All results below come from a machine-learned surrogate that estimates what the named method would give; none is a calculation or measurement. Some random noise has been added.

When a monovacancy with two C and two S substituted in its first shell in Si (Fd-3m) is treated with surrogate HSE06, the total binding energy (neutral cluster relative to all its separate neutral parts, positive if bound) is 7.18 eV.
Surrogate HSE06 predicts the pair binding strength (energy by which the neutral pair lies below its separate neutral constituents) for a single Mg atom replacing Si and the Ge monovacancy side by side in SiGe to be 1.82 eV.
Modelling the NMg2V complex in silicon with surrogate HSE06, one finds that the full dissociation energy (cost of separating the cluster into a vacancy and individual dopants, all neutral) is 5.8 eV.
The entry for the first-neighbour pair formed by a single Bi atom replacing Ge and substitutional Mo on the Ge site in Ge (Fd-3m) records the surrogate HSE06 pair binding energy (neutral charge states, negative if unbound) as 1.24 eV.
Surrogate HSE06 puts the binding energy (cost of moving the two defects far apart, all species neutral) for silicon with Ru at an interstitial site sitting right next to a single vanadium interstitial at 0.64 eV.
Q: What is the surrogate HSE06 pairwise binding energy for a single Al interstitial immediately neighbouring Cr on the Si sublattice in Si (Fd-3m) (remark: all defects neutral)? A: 3.7 eV.
At the surrogate HSE06 level, the neutral complex binding energy for Ge with substitutional Sn sitting right next to P occupying one Ge site is 1.0 eV.
This section concerns Cd substituting for Si immediately neighbouring a single Fe interstitial in SiGe, ordered as zinc blende (the real alloy is random), whose pairing energy (isolated neutral defects minus neutral pair, positive if bound) in surrogate HSE06 is 1.6 eV.
We consider a vacancy decorated with four Be on adjacent substitutional sites in germanium with Ta at an interstitial site attached, for which the surrogate HSE06 attachment energy (one extra neutral interstitial joining a neutral cluster, positive if bound) is about 2.9 eV.
